Estimated by a model fitted to DFT

Si-I, first-neighbour pair formed by an extra O atom between lattice sites and Cl at a site normally held by Si
functional: ML-HSE06
complex binding energy, Cl_Si(+3) + O_i(0) → Cl_Si–O_i(+3): 0.51 eV

w-AlN, B_Al-Fe_Al pair
functional: ML-predicted HSE06
binding energy (positive if they attract) (B_Al(0) + Fe_Al(-1) → B_Al–Fe_Al(-1)): 0.24 eV

Cu2O [Pn-3m], nearest-neighbor pair of substitutional C on the O sublattice and B in place of one Cu atom
functional: ML-HSE06
binding energy for E_F pinned at mid-gap: 2.33 eV

wurtzite GaN, Ge_Ga-Ga_i pair
functional: surrogate HSE06
remark: shallow levels aren't counted
transition level above valence band (+4/+2): 1.35 eV

monoclinic HfO2, single Cu interstitial next to substitutional F on the O site
functional: estimated HSE06
reaction energy gain for F_O(-1) + Cu_i(-1) → F_O–Cu_i(-2): 1.06 eV

ZB GaAs, Zn substituting for Ga beside Nb on the Ga site
functional: surrogate HSE06
association energy for Nb_Ga(0) + Zn_Ga(-1) → Nb_Ga–Zn_Ga(-1): 0.05 eV

HfZrO4 [Pc], S interstitial carrying total charge 0, ordered ferroelectric
functional: ML-predicted r2SCAN
migration enthalpy: 0.97 eV

4H-SiC, C interstitial beside an Ag_Si substitution
functional: surrogate HSE06
remark: shallow levels aren't counted
location of ε(-1/-2) above the valence band edge: 2.51 eV